Surrogate-model predictions (not first-principles results).

compound; method; remark; unrelaxed interfacial separation energy per unit area [J/m²]
Ta3Sb on amorphous ZrO2; ML-r²SCAN; a learned potential made the glass; 1.11
largely disordered CdSr/a-ZrO2 stack; ML-r²SCAN; a learned potential made the glass; 2.88
crystalline Mo3NbN4/a-HfSiO4 stack, with 4.5 O/nm² at the interface; ML-r²SCAN; a learned potential made the glass; 2.39
crystalline CuZn/a-SiO2 stack; ML-r²SCAN; a learned potential made the glass; 0.14
crystalline Cd3Ru/a-HfO2 stack, with 2 O/nm² at the interface; ML-r²SCAN; a learned potential made the glass; 1.93
Zr3Ni on amorphous HfO2; ML-r²SCAN; a learned potential made the glass; 3.54
Ga3Ag/a-Al2O3 stack; ML-r²SCAN; a learned potential made the glass; 0.62
crystalline V3Nb on amorphous Al2O3 with 2 O/nm² between them; ML-r²SCAN; a learned potential made the glass; 2.98
Mg3Fe/a-Al2O3 stack, with 2 O/nm² at the interface; ML-r²SCAN; a learned potential made the glass; 2.12
Ni3Fe/a-HfO2 stack, with 2 O/nm² at the interface; ML-r²SCAN; a learned potential made the glass; 2.36
Ti3Nb/a-Al2O3 stack, with 7 O/nm² at the interface; ML-r²SCAN; a learned potential made the glass; 2.38
crystalline AlMo on amorphous ZrO2 with 7 O/nm² between them; ML-r²SCAN; a learned potential made the glass; 2.95
largely disordered Sr3Al on amorphous HfSiO4; ML-r²SCAN; a learned potential made the glass; 2.87
CdTa/a-ZrO2 stack, with 7 O/nm² at the interface; ML-r²SCAN; a learned potential made the glass; 2.77
Os3Pt/a-SiO2 stack; ML-r²SCAN; a learned potential made the glass; 0.61
largely disordered Zn on amorphous Al2O3; ML-r²SCAN; a learned potential made the glass; 0.77
Fe3Bi/a-HfO2 stack; ML-r²SCAN; a learned potential made the glass; 0.24
SnHf/a-Al2O3 stack; ML-r²SCAN; a learned potential made the glass; 1.03
crystalline MoN/a-HfO2 stack, with 4.5 O/nm² at the interface; ML-r²SCAN; a learned potential made the glass; 3.73
La3Ti/a-ZrO2 stack; ML-r²SCAN; a learned potential made the glass; 3.92
Ti3Os/a-HfSiO4 stack; ML-r²SCAN; a learned potential made the glass; 2.86
largely disordered Hf3V/a-ZrO2 stack; ML-r²SCAN; a learned potential made the glass; 4.85
crystalline MoZrC2/a-Al2O3 stack; ML-r²SCAN; a learned potential made the glass; 1.31
crystalline NbC/a-HfSiO4 stack; ML-r²SCAN; a learned potential made the glass; 1.08